rhombohedral BiPd4In2Ga (R-3m, No. 166) | ML-r²SCAN | R at λ = 550 nm: 59.8 %
rhombohedral SrPdBiMg (R3m, No. 160) | ML-r²SCAN | unscreened free-carrier plasma energy ħω_p: 3.51 eV
AgAl2SbO2 (P1) | ML-r2SCAN+rVV10 | constant-volume specific heat (Cv, 298 K): 0.393 J/(g K)
trigonal V6Fe21GeRh15 (P-3m1, No. 164) | ML-r²SCAN | K/μ: 2.57
monoclinic Pb5SeO4 (C2/m, No. 12) | ML-r2SCAN+rVV10 | cohesion energy calculated with SO coupling: 3.35 eV per atom
monoclinic Li3YF6 (P2_1/c, No. 14) | ML-r2SCAN+SOC | VB spin splitting: 0.00 meV
triclinic C16H11N2OSb (P-1, No. 2) | ML-r2SCAN+rVV10 shifted to the HSE06 gap | direct optical absorption onset E_onset at 1 μm⁻¹: 2.89 eV
monoclinic MnGa7Cu21SiNi30 (Cm, No. 8) | ML-r²SCAN | T_lum (film thickness 10 nm): 26.7 %